Estimates for ideal, clean interfaces

perovskite PrScO3(001) on tetragonal SnO2(100) / ML-r2SCAN+rVV10 / W_sep 2.2 J/m2
cubic V3Si(100) on rhombohedral Ni3S2(10-11) / ML-r2SCAN+rVV10 / W_sep 3.4 J/m2
P-4m2 AlGaAs2(100) [zincblende (110)] on P4/nmm PrOI(001) / ML-r2SCAN+rVV10 / W_sep 0.2 J/m2
Pm-3m YPt3(110) on Pnma Ca2SiO4(100) / ML-r2SCAN+rVV10 (remark: this method failed a lab check: work of separation) / W_sep 1.4 J/m2
Al(001) on Si-ended Ti3SiC2(0001) (312 MAX structure) / ML-r2SCAN+rVV10 (remark: this method has passed no lab check, and failed one on pairs that react) / W_sep 2.3 J/m2
Au(001) coating on Mo-terminated MoB2(0001) (rhombohedral MoB2 type) / ML-r2SCAN+rVV10 (remark: this method has passed no lab check, and failed one on pairs that react) / W_sep 3.9 J/m2
cation-ordered rock-salt Li3NbO4(110) on cubic CsBr(110) / ML-r2SCAN+rVV10 / W_sep 0.5 J/m2
TiSi2(010) [Cmcm] on tetragonal ScVO4(101) / ML-r2SCAN+rVV10 (remark: this method failed a lab check: work of separation) / W_sep 1.9 J/m2
hexagonal ScTe(10-10) on trigonal La2O2Se(0001) / ML-r2SCAN+rVV10 (remark: this method failed a lab check: work of separation) / W_sep 0.7 J/m2
hexagonal YGa2(10-11) on hexagonal Cd(0001) / ML-r2SCAN+rVV10 / W_sep 1.5 J/m2
P42/mnm CoGa3(111) on P63/mmc Co(10-10) / ML-r2SCAN+rVV10 / W_sep 3.2 J/m2
rhombohedral IrF3(10-14) on trigonal CdAs2O6(10-12) / ML-r2SCAN+rVV10 / W_sep 1.6 J/m2